Rough figures, taken from calculations and perturbed at random

Q: What does approximate HSE06 hybrid DFT give for Mg on Si's site next to interstitial Na in alpha-quartz SiO2 [P3221] (remark: the host may rearrange around Mg_Si–Na_i(+1); the host may rearrange around Mg_Si(0))?
A: The E_bind for (Mg_Si–Na_i)^{+} from Mg_Si^{0} + Na_i^{+} (positive = bound) is 0.8 eV.

Task: estimate the approximate HSE06 hybrid DFT result for the Sc–H complex (Sc_Hf–H_i) in HfO2 (hafnium(IV) oxide) [Pca21, No. 29].
Answer: (0/2−) level relative to the valence band maximum 4.4 eV

Task: estimate the approximate r2SCAN meta-GGA result for Si migration by the vacancy mechanism in ZrO2 [P21/c] (monoclinic, on Zr's site, paired with a vacancy of Zr, charge -4).
Answer: migration barrier within the (0 1 -1) plane 4.68 eV

Q: What does approximate HSE06 hybrid DFT give for the N self-interstitial in hexagonal gallium mononitride?
A: The (3+/2+) level relative to the valence band maximum is -0.09 eV.

Q: What does approximate HSE06 hybrid DFT give for the vacancy–H complex (V_O–H_i) in cubic scandium sesquioxide [Ia-3, No. 206] (remark: at or just beyond a band edge in HSE06)?
A: The (−/2−) level relative to the valence band maximum is 5.85 eV.

Task: estimate the approximate HSE06 hybrid DFT result for the Bi–P complex (Bi_Si–P_Si) in diamond cubic elemental silicon [Fd-3m, No. 227].
Answer: E_bind for neutral pair from neutral constituents (positive = bound) 0.49 eV

Task: estimate the approximate HSE06 hybrid DFT result for the O–O complex (O_C–O_C) in 4H-carborundum.
Answer: E_bind for (O_C–O_C)^{-} from O_C^{0} + O_C^{0} + e⁻ (positive = bound) 1.38 eV

Task: estimate the approximate HSE06 hybrid DFT result for the Al–N complex (Al_Y–N_O) in cubic yttrium sesquioxide.
Answer: (3+/2+) level relative to the valence band maximum 1.8 eV

Q: What does approximate r2SCAN meta-GGA give for migration of the Ni interstitial in zinc-blende indium monophosphide (net charge 0)?
A: The migration barrier in all three dimensions is 1 eV.

Q: What does approximate HSE06 hybrid DFT give for the O–O complex (O_S–O_S) in 2H-moly disulfide [P63/mmc, No. 194]?
A: The E_bind for Fermi level at the conduction band minimum (positive = bound) is 0.47 eV.

Task: estimate the approximate HSE06 hybrid DFT result for Nb on Sn's site next to a vacancy of Sn in rutile SnO2 [P42/mnm] (remark: the host may rearrange around Nb_Sn–v_Sn(0); Nb_Sn–v_Sn can rearrange into a lower defect).
Answer: (0/2−) level relative to the valence band maximum 1.86 eV

Task: estimate the approximate r2SCAN meta-GGA result for vacancy-assisted diffusion of substitutional F on O sites in tetragonal tin(II) oxide (singly positive).
Answer: migration barrier within the (0 0 1) plane 1.19 eV

Q: What does approximate HSE06 hybrid DFT give for the vacancy–vacancy complex (V_O–V_Zn) in InGaZnO4 (indium gallium zinc oxide) [P2/m, No. 10] (ordered alloy phase) (remark: the host may rearrange around v_Zn(0))?
A: The E_bind for (V_O–V_Zn)^{2+} from V_O^{2+} + V_Zn^{0} (positive = bound) is 0.73 eV.

Task: estimate the approximate HSE06 hybrid DFT result for the Mo–Zr complex (Mo_In–Zr_In) in bixbyite diindium trioxide.
Answer: E_bind for (Mo_In–Zr_In)^{2+} from Mo_In^{+} + Zr_In^{+} (positive = bound) -0.33 eV

Q: What does approximate HSE06 hybrid DFT give for the vacancy–vacancy complex (V_S–V_Zn) in zinc-blende ZnS?
A: The E_bind for (V_S–V_Zn)^{2-} from V_S^{0} + V_Zn^{2-} (positive = bound) is 1.4 eV.

Task: estimate the approximate HSE06 hybrid DFT result for C on O's site next to Ca on Ga's site in beta-Ga2O3 [C2/m].
Answer: (0/2−) level relative to the valence band maximum 3.05 eV

Q: What does approximate HSE06 hybrid DFT give for the Mg–O complex (Mg_B–O_N) in h-boron nitride [P63/mmc, No. 194]?
A: The E_bind for neutral pair from neutral constituents (positive = bound) is 6.72 eV.

Q: What does approximate HSE06 hybrid DFT give for the Ge–Y complex (Ge_Al–Y_Al) in α-aluminum(III) oxide [R-3c, No. 167]?
A: The E_bind for (Ge_Al–Y_Al)^{+} from Ge_Al^{+} + Y_Al^{0} (positive = bound) is 0.58 eV.

Q: What does approximate HSE06 hybrid DFT give for Mg on Cu's site next to Zn on Cu's site in Cu2O [Pn-3m] (remark: the host may rearrange around Mg_Cu–Zn_Cu(0))?
A: The E_bind for Fermi level in the middle of the gap (positive = bound) is 0.31 eV.

Q: What does approximate r2SCAN meta-GGA give for vacancy-assisted diffusion of substitutional Ge on Ti sites in rutile titanium(IV) oxide (net charge -4)?
A: The E_mig along [0 0 1] is 1.5 eV.

Task: estimate the approximate HSE06 hybrid DFT result for the Al–vacancy complex (Al_Zn–V_O) in B4 zinc monoxide.
Answer: E_bind for Fermi level at the valence band maximum (positive = bound) -1.08 eV

Task: estimate the approximate HSE06 hybrid DFT result for the B–Ti complex (B_Si–Ti_Si) in beta-trisilicon tetranitride.
Answer: E_bind for (B_Si–Ti_Si)^{-} from B_Si^{-} + Ti_Si^{0} (positive = bound) 0.42 eV

Task: estimate the approximate HSE06 hybrid DFT result for the C–Te complex (C_As–Te_As) in CuAu-I ordered In0.5Ga0.5As [P-4m2, No. 115] (ordered alloy phase).
Answer: E_bind for Fermi level in the middle of the gap (positive = bound) 0.66 eV

Q: What does approximate r2SCAN meta-GGA give for vacancy-assisted diffusion of substitutional Ca on Mg sites in rock-salt magnesium monoxide (doubly negative)?
A: The migration barrier in all three dimensions is 2.11 eV.

Task: estimate the approximate HSE06 hybrid DFT result for migration of the Ag interstitial in hexagonal lanthanum sesquioxide (singly positive).
Answer: migration barrier within the (0 0 1) plane 0.74 eV

Q: What does approximate HSE06 hybrid DFT give for the C–La complex (C_O–La_Zr) in ordered Hf0.5Zr0.5O2 [Pc, No. 7] (ordered alloy phase)?
A: The E_bind for (C_O–La_Zr)^{-} from C_O^{0} + La_Zr^{-} (positive = bound) is 0.98 eV.

Task: estimate the approximate r2SCAN meta-GGA result for migration of the Sn interstitial in diamond-cubic carbon (doubly positive) (remark: r2SCAN's barrier changed by -0.55 eV from the smaller supercell to the larger, so it may not be converged in the cell's size; In r2SCAN a form with the displaced host atom further from the guest, or the host further rearranged, lies up to 0.5 eV below the lowest compact form).
Answer: migration barrier in all three dimensions 4.62 eV

Task: estimate the approximate HSE06 hybrid DFT result for B on Ge's site next to interstitial F in diamond-cubic Ge [Fd-3m].
Answer: (0/2−) level relative to the valence band maximum 0.2 eV

Task: estimate the approximate HSE06 hybrid DFT result for the B–Ga complex (B_Ga–Ga_As) in zinc-blende gallium monoarsenide (remark: B_Ga–Ga_As(-2) can rearrange into a lower defect; B_Ga–Ga_As can rearrange into a lower defect).
Answer: (−/2−) level relative to the valence band maximum 0.79 eV

Q: What does approximate HSE06 hybrid DFT give for the Si–vacancy complex (Si_Al–V_As) in zinc-blende aluminium arsenide (remark: Si_Al–v_As can rearrange into a lower defect)?
A: The E_bind for neutral pair from neutral constituents (positive = bound) is 1.27 eV.

Task: estimate the approximate HSE06 hybrid DFT result for the H–H complex (H_i–H_i) in wurtzite aluminium nitride.
Answer: E_bind for (H_i–H_i)^{2-} from H_i^{-} + H_i^{-} (positive = bound) -0.68 eV

Q: What does approximate r2SCAN meta-GGA give for migration of the Ru interstitial in zircon-type ZrSiO4 (doubly positive) (remark: At the highest saddle the closed shell isn't the lowest electronic state; If the spin changes on the way, to 2 unpaired electrons, the barrier in r2SCAN could be as low as 1.82 eV; If the spin changes on the way, to 2 unpaired electrons, the barrier in HSE06 could be as low as 1.93 eV)?
A: The E_mig along [0 0 1] is 1.99 eV.